Estimates, from a fitted model

# ML-estimated Debye temperature θ_D [kelvin]; ML-estimated nanoindentation hardness [GPa]
Ir3SrTe2 = 195 4.21
Co4LaPd = 296 3.93
La1.8Pr0.2C2.931 = 342 6.9
BaBi2Ir2 = 138 2.82
HfVZr = 188 3.23
C2PrRh3 = 384 7.7
Gd0.6Sm0.4Mn2Sn2 (I4/mmm, tetragonal) = 273 3.15
Cl7V3 = 228 1.63
LaPt0.91Al0.09Ge = 233 4.95
Ce4Si2Se3O7 (I41/amd) = 340 6.7
BaSbSi = 219 2.94
Pd0.89Ru0.11 = 293 1.13
Al2GdIr2 = 256 6.6
LiSc0.3Al0.7O2 = 701 6.4
TiInPd = 270 4.68
Li0.88Co3O0.58N3.42 = 414 6.7
V0.3Nb0.7 = 288 2.23
Au4Hf3Ho2 = 218 3.41
CuGa = 344 3.66
Be2CoCs2H20O6S8 = 262 1.41
Li0.88Nb3O0.7N3.3 = 463 14.7
Ag16CsI3O22Sc2 = 226 2.25
Mo3O = 382 8.9
CoGa2Tb = 309 5.1
La2O = 241 2.65
BaCu2P2 = 307 3.31
Ir0.93Te1.8Zr0.2 = 225 3.99
CrNb3O6 = 524 13.9
AlCeSm = 193 2.25
Fe13Sc57 = 347 1.80
Cu4PdYb = 288 4.18
NbNi2Rh = 418 5.0